These calculated values have been blurred a little, so none is exact

cubic Y2O3, nearest-neighbour pair of a single F atom replacing O and N occupying one O site / approximate HSE06 / energy released by the reaction F_O(+1) + N_O(0) → F_O–N_O(+1) 0.19 eV
monoclinic ZrO2, Ca_Zr substitutional defect paired with Ca on the Zr sublattice at nearest-neighbour distance / approximate HSE06 (remark: the host may rearrange around Ca_Zr–Ca_Zr(-1); the host may rearrange around Ca_Zr(0)) / association energy for Ca_Zr(-1) + Ca_Zr(0) → Ca_Zr–Ca_Zr(-1) 1.19 eV
bixbyite In2O3 (Ia-3), first-neighbour pair formed by the C-on-O substitution and C on the O sublattice / approximate HSE06 (remark: C_O–C_O(+8) is lower with its parts further apart; C_O–C_O(+8) may not be converged; C_O(+6) may not be converged; a level of C_O–C_O may be missing) / binding energy for E_F pinned at the host's own trapped hole's level -9.13 eV
hafnon, HfSiO4, B replacing a Si atom paired with N on the O site / approximate HSE06 / equilibrium binding energy at mid-gap -0.38 eV
corundum (Al2O3), Ga occupying one Al site adjacent to one Ga atom in place of a host Al atom / approximate HSE06 / binding energy (positive if they attract) (Ga_Al(0) + Ga_Al(0) → Ga_Al–Ga_Al(0)) -0.15 eV
bixbyite Sc2O3, F_O-N_O pair / approximate HSE06 / binding energy of the complex formed via F_O(0) + N_O(-1) → F_O–N_O(-1) 0.21 eV
m-HfO2, N on the O sublattice directly beside one Sr atom in place of a host Hf atom / approximate HSE06 / fixed-charge binding energy (q = -3) -0.76 eV
zinc-blende CdTe (F-43m), single Cd vacancy as a nearest neighbour of the Cd vacancy / approximate HSE06 (remark: v_Cd–v_Cd(0) can rearrange into a lower defect; the host may rearrange around v_Cd–v_Cd(0); v_Cd–v_Cd can rearrange into a lower defect) / E_B (neutral) 0.79 eV
diamond, Ge on the C sublattice paired with S occupying one C site at nearest-neighbour distance / approximate HSE06 / binding energy (positive if they attract) (Ge_C(0) + S_C(+2) → Ge_C–S_C(+2)) -0.81 eV
silicon, 1NN complex of substitutional Se on the Si site with Ge at a site normally held by Si / approximate HSE06 / Fermi-level-dependent binding energy at the conduction band's bottom 0.07 eV
zinc-blende GaSb, substitutional zinc on the gallium sublattice next to a H_i interstitial / approximate HSE06 / equilibrium binding energy at the valence band's top 0.5 eV
β-Ga2O3 (C2/m), C_O-Hf_Ga pair / approximate HSE06 / binding energy (positive if they attract) (C_O(-2) + Hf_Ga(+1) → C_O–Hf_Ga(-1)) 0.98 eV
wurtzite AlN, Si_Al substitution paired with a Zr atom occupying an Al site / approximate HSE06 / energy lowering upon pairing, Si_Al(+1) + Zr_Al(0) → Si_Al–Zr_Al(+1) 0.43 eV
wurtzite GaN, substitutional Mg on the Ga site next to the O-on-N substitution / approximate HSE06 / neutral-state association energy 3.95 eV
α-quartz SiO2, P_Si substitutional defect directly beside B occupying one Si site / approximate HSE06 / charge-neutral pair binding energy 5.56 eV
Hf0.5Zr0.5O2 in hafnia's polar orthorhombic form, with Hf and Zr in alternate (001) planes, Si occupying one Hf site directly beside the N_O substitutional defect / approximate HSE06 (remark: N_O–Si_Hf(+7) may not be converged; the host may rearrange around N_O(+7); N_O(+7) may not be converged) / binding energy (Fermi level at the host's own trapped hole's level) 3.16 eV
4H-SiC (P63mc), vanadium (V, which isn't a vacancy) on Si's site next to interstitial C / approximate DFT-HSE06 / binding energy of the complex for neutral defects (positive = bound) 2.21 eV
rhombohedral LaAlO3, Al vacancy beside N at an O site / approximate HSE06 / binding energy with pair and constituents neutral 3.81 eV
diamond-cubic Ge (Fd-3m), boron substituting for germanium next to a fluorine atom at an interstitial site / approximate HSE06 / neutral complex dissociation energy 0.6 eV
zircon, ZrSiO4, fluorine on the oxygen site next to phosphorus at a silicon site / approximate HSE06 / association energy for F_O(+1) + P_Si(+1) → F_O–P_Si(+2) -1.33 eV
Cu2O (Pn-3m), nearest-neighbor pair of substitutional Zn on the Cu sublattice and a Zn atom occupying a Cu site / approximate HSE06 / binding energy (positive if they attract) (Zn_Cu(0) + Zn_Cu(+1) → Zn_Cu–Zn_Cu(+1)) 0.16 eV
zinc-blende SiGe, vacancy left by a missing Si atom with the O interstitial as its nearest neighbour, an ordered alloy / approximate HSE06 (remark: v_Si–O_i(-2) can rearrange into a lower defect) / complex binding energy for total charge -2 1.28 eV
ZnTe (F-43m), nearest-neighbour pair of Cl on the Te sublattice and an interstitial H atom / approximate HSE06 / binding energy of the pair in charge state 0 1.33 eV
argutite (GeO2), nearest-neighbor pair of N at an O site and a Ga atom occupying a Ge site / approximate HSE06 / binding energy of the complex formed via Ga_Ge(-1) + N_O(-1) → Ga_Ge–N_O(-2) -1.04 eV
zinc-blende GaAs (F-43m), Ga on As's site next to a vacancy of As / approximate HSE06 (remark: Ga_As–v_As can rearrange into a lower defect; v_As can rearrange into a lower defect) / binding energy for E_F pinned at mid-gap 1.03 eV
zinc-blende GaP (F-43m), substitutional Cd on the Ga site adjacent to the V_P defect / approximate HSE06 (remark: v_P can rearrange into a lower defect) / binding energy associated with Cd_Ga(-1) + v_P(0) → Cd_Ga–v_P(-1) 0.98 eV
2H-WSe2, complex of Cl at a site normally held by Se and Mo substituting for W at nearest-neighbour separation / approximate HSE06 / binding energy of the 0 complex 0.41 eV
wurtzite ZnO, N_O substitution next to a vacant zinc site / approximate HSE06 (remark: N_O–v_Zn can rearrange into a lower defect) / binding energy associated with N_O(+1) + v_Zn(0) → N_O–v_Zn(+1) 3.53 eV
β-Si3N4, nearest-neighbor pair of Ge at a Si site and B replacing a Si atom / approximate HSE06 / association energy for B_Si(-1) + Ge_Si(0) → B_Si–Ge_Si(-1) 0.17 eV
zinc-blende InP (F-43m), P substituting for In paired with substitutional Zn on the In sublattice / approximate HSE06 / binding energy (positive if they attract) (P_In(+1) + Zn_In(-1) → P_In–Zn_In(0)) 0.67 eV
anatase TiO2, Y on Ti's site next to a vacancy of O / approximate HSE06 / pair binding energy (Y_Ti(0) + v_O(+2) → Y_Ti–v_O(+2)) -0.28 eV